| compound | method | valence band offset ΔE_v (positive if lower in PbS) [eV] |
|---|---|---|
| CaZrO3(100)/PbS(110) heterointerface | ML-r2SCAN+rVV10 with HSE06 band edges | -2.9 |